Estimates for ideal, clean interfaces

When a B20 PdGa(110)/cubic C(110) stack is calculated with ML-estimated r2SCAN+rVV10 (remark: this method failed a lab check: work of separation), the work of separation is 3 J/m². We ran ML-estimated r2SCAN+rVV10 on I4/mmm SnF4(001) on I4/mmm Ba2ZrO4(001) and found that its work of separation is 0.42 J/m². When Pnma NiSi(011) on R-3m Sr2NI(10-11) is calculated with ML-estimated r2SCAN+rVV10 (remark: this method failed a lab check: work of separation), the work of separation is 0.77 J/m². When Ir(001) on N-ended Ta2N(0001) (ε-Fe2N structure) is calculated with ML-estimated r2SCAN+rVV10 (remark: this method has passed no lab check, and failed one on pairs that react), the work of separation is 3.43 J/m². When Im-3m Li(111) on Pm-3m YB6(111) is calculated with ML-estimated r2SCAN+rVV10, the work of separation is 1.35 J/m². We ran ML-estimated r2SCAN+rVV10 on a β′-NbRu(110)/SiO2(101) [P41212] stack (remark: this method failed a lab check: work of separation) and found that its work of separation is 2.93 J/m². When the MgTiO3(0001) (ilmenite structure)–Rh(001) interface is calculated with ML-estimated r2SCAN+rVV10 (remark: this method failed a lab check: a work of adhesion's change between two substrates), the work of separation is 1.27 J/m². We ran ML-estimated r2SCAN+rVV10 on a cubic MgAu(110)/orthorhombic AuSn4(001) stack and found that its work of separation is 1.2 J/m². When a tetragonal TiAlN2(110) [rock salt (100)]/fcc Pt(111) stack is calculated with ML-estimated r2SCAN+rVV10, the work of separation is 3.33 J/m². When Pnnm CaCl2(010) on C2/m MnPS3(001) is calculated with ML-estimated r2SCAN+rVV10, the work of separation is 0.19 J/m². When a WC-type MoP(0001)/cubic SrZrO3(100) stack is calculated with ML-estimated r2SCAN+rVV10 (remark: this method failed a lab check: work of separation), the work of separation is 2.45 J/m². When a cubic RbCl(100)/cubic MnS(100) stack is calculated with ML-estimated r2SCAN+rVV10, the work of separation is 0.32 J/m². When F-43m CuI(110) on Fm-3m NaI(100) is calculated with ML-estimated r2SCAN+rVV10, the work of separation is 0.17 J/m². When P63/mmc Hf2S(0001) on C2/m MnPS3(001) is calculated with ML-estimated r2SCAN+rVV10 (remark: this method failed a lab check: work of separation), the work of separation is 3.07 J/m². We ran ML-estimated r2SCAN+rVV10 on a fcc Th(100)/cubic ZrRu(100) stack and found that its work of separation is 4.47 J/m². When a body-centered tetragonal In(001)/chalcopyrite CuInTe2(110) stack is calculated with ML-estimated r2SCAN+rVV10 (remark: this method failed a lab check: work of separation), the work of separation is 0.61 J/m². We ran ML-estimated r2SCAN+rVV10 on a tetragonal Sn(110)/cubic BeSe(110) stack (remark: this method failed a lab check: work of separation) and found that its work of separation is 0.4 J/m². We ran ML-estimated r2SCAN+rVV10 on a rhombohedral MgAl2Se4(0001)/cubic RbCl(100) stack and found that its work of separation is 0.19 J/m². When an orthorhombic TlI(001)/cubic YN(100) stack is calculated with ML-estimated r2SCAN+rVV10, the work of separation is 0.47 J/m². When a cubic YB12(100)/orthorhombic Ta3N5(110) stack is calculated with ML-estimated r2SCAN+rVV10 (remark: this method failed a lab check: work of separation), the work of separation is 2.19 J/m². We ran ML-estimated r2SCAN+rVV10 on a hexagonal CaAgAs(10-10)/cubic NaBr(100) stack and found that its work of separation is 0.54 J/m². When R-3m GeSb2Te4(0001) on P-3m1 CaI2(0001) is calculated with ML-estimated r2SCAN+rVV10, the work of separation is 0.21 J/m². When a cubic SrTl(110)/monoclinic Pt3Si(10-1) stack is calculated with ML-estimated r2SCAN+rVV10, the work of separation is 2.52 J/m². When a tetragonal MoO2(101)/cubic YPd3(111) stack is calculated with ML-estimated r2SCAN+rVV10, the work of separation is 2.54 J/m².